Surrogate-model predictions for real and hypothetical materials (not simulated directly):

| compound | symmetry | case | method | remark | result |
|---|---|---|---|---|---|
| amorphous Al–Ge–Sb–Te–Se (3 at.% Al, 34 at.% Ge, 8 at.% Sb, 9 at.% Te and 46 at.% Se) | - | - | ML-r²SCAN+D3 | a learned potential made the glass | estimated band gap (tail states excluded) 1.44 eV |
| orthorhombic ScCuBaO2Se | Cmcm | - | ML-r2SCAN | without LO-TO splitting | highest phonon wavenumber at q = 0 (without LO–TO splitting) 558 cm⁻¹ |
| trigonal Ti4Zr4BAs3N2 | P3m1 | - | ML-r2SCAN | - | elastic shear modulus 107 GPa |
| Sr3Th2Cu3As8 | P4/mmm | (112) surface | an ML model of the study of adsorption in HSE06 (starting from r²SCAN+rVV10's structures) | - | CO adsorption energy (HSE06) -0.81 eV |
| PbZr0.25Ti0.75O3/BaTiO3 heterostructure on Ba0.5Pb0.5TiO3(001) | - | - | an ML model of a dielectric-dependent hybrid+SOC | this method failed a lab check | conduction band offset of BaTiO3 with respect to PbZr0.25Ti0.75O3 0.03 eV |
| YRu4Si2 | Pnnm | (110) surface | ML-BEEF-vdW, on RPBE's structures | - | E_ads(H) from BEEF-vdW -0.74 eV |
| cubic MoZnCdBaO6 | F-43m | - | ML-r2SCAN | - | B0 150 GPa |
| amorphous Ca-Al-Zr-O-N (cation ratio Ca:Al:Zr = 58:29:13, N/(N+O) = 0.23) | - | - | ML-r²SCAN+rVV10 | a learned potential made the glass | formation energy -2.79 eV atom⁻¹ |
| monoclinic ScCdO4Br | C2/m | - | ML-r2SCAN | - | average electron effective mass 0.90 m_0 |
| P63mc AlN(10-10) on R-3m Al4C3(0001) | - | - | ML-r²SCAN+rVV10 with HSE06 band edges | - | valence band offset of AlN with respect to Al4C3 -1.63 eV |
| LaCu2 contact to Si(100) | - | - | ML-r²SCAN with HSE06 band edges | this method failed a lab check | Schottky barrier Φn 0.20 eV |
| amorphous SnInWOx (Sn:In:W = 71:15:14) | - | - | ML-r2SCAN | a learned potential made the glass | low-frequency dielectric constant 14.9 |